# Properties predicted by machine learning for possibly hypothetical materials (not first-principles results)

compound; space group; case; functional; ionization energy [eV]
SrAgTeF (101) surface; P4/nmm; from the bulk band edges; ML-r2SCAN meta-GGA; 4.16
Cs2KTaPo4 (001) surface; I-42m; from the bulk band edges; ML-r2SCAN meta-GGA; 3.95
cesium iron ruthenium oxide Cs4FeRuO6; Amm2; (111) face, from the bulk band edges; ML-HSE06 hybrid DFT; 3.41
Ba2Ge3O8 (001) surface; P2_1; from the bulk band edges; ML-HSE06 hybrid DFT; 6.68